Estimated by a model fitted to DFT

Within ML-predicted r²SCAN+rVV10, Pm-3m Ti3AlN(111) on Fm-3m Mg2Si(111) (remark: this method failed a lab check: work of separation) is found to have a work of separation W_sep of 1.75 J m-2.
Within ML-predicted r²SCAN+rVV10, the cubic ScB₁₂ (111)/cubic YIr₂ (111) interface is found to have a work of separation W_sep of 5.6 J m-2.
I4/mmm MoSi2(001) on R-3m CsICl2(01-12) was studied in ML-predicted r²SCAN+rVV10 (remark: this method failed a lab check: work of separation), where its work of separation W_sep equals 1.21 J m-2.
Within ML-predicted r²SCAN+rVV10, the orthorhombic Ag₂SO₄ (011)/orthorhombic Sr₂Ta₂O₇ (010) interface is found to have a work of separation W_sep of 0.96 J m-2.
the cubic LiZn (111)/tetragonal YSi₂ (103) interface was studied in ML-predicted r²SCAN+rVV10, where its work of separation W_sep equals 1.39 J m-2.
Within ML-predicted r²SCAN+rVV10, the trigonal Ta₂C (0001)/cubic SrMnO₃ (111) interface (remark: this method failed a lab check: work of separation) is found to have a work of separation W_sep of 4.05 J m-2.
Within ML-predicted r²SCAN+rVV10, the cubic CuAu₃ (111)/cubic Co₂MnSi (110) interface is found to have a work of separation W_sep of 2.92 J m-2.
Within ML-predicted r²SCAN+rVV10, the hexagonal Zr₅Ge₃ (101̄0)/cubic RuAl (100) interface is found to have a work of separation W_sep of 5.34 J m-2.
the cubic BaZrO₃ (100)/trigonal TiS₂ (0001) interface was studied in ML-predicted r²SCAN+rVV10, where its work of separation W_sep equals 0.61 J m-2.
Within ML-predicted r²SCAN+rVV10, the tetragonal TaMoN (001)/cubic CuAu₃ (100) interface is found to have a work of separation W_sep of 1.95 J m-2.
Within ML-predicted r²SCAN+rVV10, P63/mmc Lu(0001) on P-3m1 CaI2(0001) (remark: this method failed a lab check: work of separation) is found to have a work of separation W_sep of 0.3 J m-2.
Pm-3n V3Ge(100) on P3121 GeO2(10-11) was studied in ML-predicted r²SCAN+rVV10 (remark: this method failed a lab check: work of separation), where its work of separation W_sep equals 2.87 J m-2.
Within ML-predicted r²SCAN+rVV10, the hexagonal K₃Sb (101̄1)/orthorhombic GeSe (100) interface is found to have a work of separation W_sep of 0.55 J m-2.
Within ML-predicted r²SCAN+rVV10, the orthorhombic RuB₂ (110)/hexagonal Ti₂GaC (0001) interface is found to have a work of separation W_sep of 5.59 J m-2.
Within ML-predicted r²SCAN+rVV10, Pm-3m YbIn(100) on Pm-3m ErMg(111) is found to have a work of separation W_sep of 2.37 J m-2.
the cubic Mo₃Si (100)/cubic TiW (100) [bcc (100)] interface was studied in ML-predicted r²SCAN+rVV10, where its work of separation W_sep equals 4.77 J m-2.
Within ML-predicted r²SCAN+rVV10, the orthorhombic TaNi₃ (010)/orthorhombic Zr₃AlN (010) interface is found to have a work of separation W_sep of 5.15 J m-2.
the orthorhombic Cu₃Ge (100)/tetragonal Sn (100) interface was studied in ML-predicted r²SCAN+rVV10, where its work of separation W_sep equals 1.57 J m-2.
Within ML-predicted r²SCAN+rVV10, the rhombohedral As (0001)/cubic SrCl₂ (110) interface (remark: this method failed a lab check: work of separation) is found to have a work of separation W_sep of 0.25 J m-2.
Within ML-predicted r²SCAN+rVV10, the cubic SrZrO₃ (110)/orthorhombic NiFe₂O₄ (100) [spinel (110)] interface is found to have a work of separation W_sep of 3.18 J m-2.
Within ML-predicted r²SCAN+rVV10, the cubic Pt (100)/cubic La₂Sn₂O₇ (100) interface (remark: this method failed a lab check: work of separation) is found to have a work of separation W_sep of 1.37 J m-2.
the interface between Sc (0001) and CaMoO₄ (112) was studied in ML-predicted r²SCAN+rVV10 (remark: this method failed a lab check: a work of adhesion's change between two substrates), where its work of separation W_sep equals 2.9 J m-2.
the cubic HfIr₃ (111)/hexagonal WC (101̄0) interface was studied in ML-predicted r²SCAN+rVV10, where its work of separation W_sep equals 5.11 J m-2.
the interface between CuZn (110) and Cu₂O (111) was studied in ML-predicted r²SCAN+rVV10 (remark: this method failed a lab check: a work of adhesion's change between two substrates), where its work of separation W_sep equals 1.93 J m-2.